Estimated by a model fitted to DFT

a cubic bismuth ruthenate (111)/tetragonal hafnium oxide (101) stack was studied in ML-estimated r2SCAN+rVV10 (remark: this method failed a lab check: work of separation), where its work of separation equals 2.28 J/m².
Within ML-estimated r2SCAN+rVV10, an orthorhombic palladium tetrafluoride (110)/rhombohedral MgPSe$_3$(0001) stack is found to have a work of separation of 0.46 J/m².
a trigonal zirconium disulfide (0001)/rhombohedral Sb$_2$Te$_2$Se(0001) stack was studied in ML-estimated r2SCAN+rVV10, where its work of separation equals 0.27 J/m².
Within ML-estimated r2SCAN+rVV10, a cubic Ti$_3$InN(111)/orthorhombic germanium selenide (100) stack (remark: this method failed a lab check: work of separation) is found to have a work of separation of 1.92 J/m².
Within ML-estimated r2SCAN+rVV10, a hexagonal Ru$_2$B$_3$(10$\bar{1}$1)/hexagonal tungsten diselenide (0001) stack (remark: this method failed a lab check: work of separation) is found to have a work of separation of 0.95 J/m².
Within ML-estimated r2SCAN+rVV10, a cubic indium phosphide (100)/tetragonal bismuth oxychloride (001) stack is found to have a work of separation of 0.23 J/m².
Within ML-estimated r2SCAN+rVV10, a cubic scandium dodecaboride (110)/cubic yttrium dihydride (110) stack is found to have a work of separation of 3.43 J/m².
a tetragonal dimolybdenum nitride (001)/trigonal tantalum hemicarbide (01$\bar{1}$1) stack was studied in ML-estimated r2SCAN+rVV10, where its work of separation equals 4.23 J/m².
Within ML-estimated r2SCAN+rVV10, P63/mmc La(0001) on Pnma Nb2C(201) is found to have a work of separation of 3.19 J/m².
the vanadium(110)–niobium nitride (110) interface was studied in ML-estimated r2SCAN+rVV10 (remark: this method has passed no lab check, and failed one on pairs that react), where its work of separation equals 4.69 J/m².
Within ML-estimated r2SCAN+rVV10, an orthorhombic dicobalt silicide (100)/monoclinic titanium trisulfide (101) stack (remark: this method failed a lab check: work of separation) is found to have a work of separation of 2.84 J/m².
Within ML-estimated r2SCAN+rVV10, a tetragonal Zr$_2$Ni(101)/tetragonal ruthenium dioxide (110) stack is found to have a work of separation of 5.72 J/m².